| crystal | space group | system | theory | remark | result |
|---|---|---|---|---|---|
| Na3FeSe3 (sodium iron selenide) | P21/c, No. 14 | Se_Na center, at the allowed chemical potentials that minimize its formation energy | ML-r²SCAN+rVV10 with HSE06 band edges | further charges may be stable | formation energy for EF in the middle of the band gap 1.2 eV |
| BaMg2O3 (barium magnesium oxide) | P-3m1, No. 164 | Ba_i center, at the allowed chemical potentials that minimize its formation energy | ML-r²SCAN with HSE06 band edges | further charges may be stable | formation energy for EF in the middle of the band gap 5.1 eV |
| distrontium titanate (Sr2TiO4) | I4/mmm, No. 139 | Tm_Sr center | an ML model of the study of a defect (r²SCAN, against HSE06's band edges, with one trapped carrier's self-interaction removed) | further charges may be stable | mid-gap defect formation energy in the most favourable chemical-potential limit -1.3 eV |
| Ba2OSe | P4/nmm, No. 129 | V_Se center, at the allowed chemical potentials that minimize its formation energy | ML-r²SCAN+rVV10 with HSE06 band edges | further charges may be stable | formation energy for EF in the middle of the band gap -1.2 eV |
| Sc3IrO6 (scandium iridium oxide) | R-3, No. 148 | F_i center | an ML model of the study of a defect (r²SCAN, against HSE06's band edges) | further charges may be stable | mid-gap defect formation energy in the most favourable chemical-potential limit 0.3 eV |
| moly disulfide (MoS2) | R3m, No. 160 | Ga_i center, at the allowed chemical potentials that minimize its formation energy | ML-r²SCAN+rVV10 with HSE06 band edges | further charges may be stable | formation energy for EF in the middle of the band gap 3.0 eV |
| dizinc stannate (Zn2SnO4) | Cmmm, No. 65 | H_i center, at the allowed chemical potentials that minimize its formation energy | ML-r²SCAN with HSE06 band edges | further charges may be stable | formation energy for EF in the middle of the band gap -0.5 eV |
| NaBiSe2 (sodium bismuth selenide) | Cc, No. 9 | Bi_Na center, at the allowed chemical potentials that minimize its formation energy | ML-r²SCAN with HSE06 band edges | further charges may be stable | formation energy for EF in the middle of the band gap -0.5 eV |
| Sb2XeF16 | P-1, No. 2 | La_F center, at the allowed chemical potentials that minimize its formation energy | ML-r²SCAN with HSE06 band edges | further charges may be stable | formation energy for EF in the middle of the band gap 3.1 eV |
| Zn2TeSe | Cm, No. 8 | Al_Zn center, at the allowed chemical potentials that minimize its formation energy | ML-r²SCAN+rVV10 with HSE06 band edges | further charges may be stable | formation energy for EF in the middle of the band gap 0.2 eV |
| C17H11Cl2N3O | P-1 | terbium incorporated on the carbon sublattice, at the allowed chemical potentials that minimize its formation energy | ML-r²SCAN with HSE06 band edges | further charges may be stable | formation energy for EF in the middle of the band gap 4.7 eV |
| tin(IV) oxide (SnO2) | P42/mnm, No. 136 | Ti_O center, at the allowed chemical potentials that minimize its formation energy | ML-r²SCAN with HSE06 band edges | further charges may be stable | formation energy for EF in the middle of the band gap 2.4 eV |